Fd-3m LaRu2(100) on P63/mmc V2AlC(0001)
functional: ML-r2SCAN+rVV10
contact potential: -1.18 eV

Nb3B4(001) [Immm]/FeNi3(111) [Pm-3m] junction
functional: ML-r2SCAN+rVV10
contact potential: -0.97 eV

I4/mcm TiSb2(112) on Pnnm CuSe2(010)
functional: ML-r2SCAN+rVV10
contact potential: -0.74 eV

Ni3S2(10-11) [R32]/Mo3Ge(100) [Pm-3n] junction
functional: ML-r2SCAN+rVV10
contact potential: 0.72 eV

Ta2GaC(0001) [P63/mmc]/ScAs(100) [Fm-3m] junction
functional: ML-r2SCAN+rVV10
contact potential: 0.75 eV

I41/amd Sn(101) on Cmcm NiB(010), fit 4
functional: ML-r2SCAN+rVV10
contact potential: -0.94 eV

TiIr3(111) [Pm-3m]/Mo3Si(100) [Pm-3n] junction, fit 2
functional: ML-r2SCAN+rVV10
contact potential: 0.92 eV

NdTe(100) [Fm-3m]/Fe(110) [Im-3m] junction
functional: ML-r2SCAN+rVV10
contact potential: -1.86 eV

Li(100) [Im-3m]/ScNi2(111) [Fd-3m] junction
functional: ML-r2SCAN+rVV10
contact potential: -1.62 eV

Fd-3m SrPd2(111) on P-3m1 TiSe2(0001)
functional: ML-r2SCAN+rVV10
contact potential: -2.68 eV

Sc3InN(100) [Pm-3m]/LaSe(100) [Fm-3m] junction
functional: ML-r2SCAN+rVV10
contact potential: 1.25 eV

Zr2Ni(101) [I4/mcm]/WB2(0001) [P63/mmc] junction
functional: ML-r2SCAN+rVV10
contact potential: -1.79 eV

YSi2(103) [I41/amd]/Ru7B3(11-20) [P63mc] junction
functional: ML-r2SCAN+rVV10
contact potential: -0.50 eV

Pt(100) [Fm-3m]/SrPd2(100) [Fd-3m] junction
functional: ML-r2SCAN+rVV10
contact potential: 2.19 eV

MnBi(10-10) [P63/mmc]/TiB2(0001) [P6/mmm] junction
functional: ML-r2SCAN+rVV10
contact potential: -0.63 eV

Sn(101) [I41/amd]/Nb3Se4(10-10) [P63/m] junction
functional: ML-r2SCAN+rVV10
contact potential: 0.62 eV

Pmmn Cu3Al(001) on P63/mmc Hf2S(0001)
functional: ML-r2SCAN+rVV10
contact potential: 0.34 eV

Pm-3n Nb3Au(111) on Cmcm TaB(010)
functional: ML-r2SCAN+rVV10
contact potential: -0.46 eV

MgCu2(100) [Fd-3m]/Au(100) [Fm-3m] junction, fit 2
functional: ML-r2SCAN+rVV10
contact potential: -0.98 eV

Al(111) [Fm-3m]/Nb2InC(0001) [P63/mmc] junction
functional: ML-r2SCAN+rVV10
contact potential: -0.61 eV

TiSi(001) [Pnma]/Ti3AlN(100) [Pm-3m] junction
functional: ML-r2SCAN+rVV10
contact potential: -0.03 eV

YSi2(10-10) [P6/mmm]/LaZn5(10-10) [P6/mmm] junction
functional: ML-r2SCAN+rVV10
contact potential: 0.62 eV

Bi(0001) [R-3m]/Sm(0001) [P63/mmc] junction
functional: ML-r2SCAN+rVV10
contact potential: 0.82 eV

P4/nmm HfSiS(001) on Pm-3m NbIr3(100)
functional: ML-r2SCAN+rVV10
contact potential: -0.30 eV

YB4(100) [P4/mbm]/TiRe(100) [Pm-3m] junction
functional: ML-r2SCAN+rVV10
contact potential: -0.72 eV

C2/m CuAl(001) on Fm-3m Al(111)
functional: ML-r2SCAN+rVV10
contact potential: 0.28 eV

Nb5B6(010) [Cmmm]/WC(10-10) [P-6m2] junction
functional: ML-r2SCAN+rVV10
contact potential: -1.35 eV

Ba3SnO(111) [Pm-3m]/Ti(0001) [P63/mmc] junction
functional: ML-r2SCAN+rVV10
contact potential: -1.88 eV

Fm-3m Pt(111) on Pm-3m ErMg(110), fit 3
functional: ML-r2SCAN+rVV10
contact potential: 2.04 eV

I4/mcm Mo5Si3(101) on P63/mmc Nb2AlC(0001)
functional: ML-r2SCAN+rVV10
contact potential: -0.25 eV

Nb3Au(100) [Pm-3n]/NbN(100) [Fm-3m] junction
functional: ML-r2SCAN+rVV10
contact potential: 0.98 eV

IrGe(101) [Pnma]/YSi(111) [Cmcm] junction
functional: ML-r2SCAN+rVV10
contact potential: 1.32 eV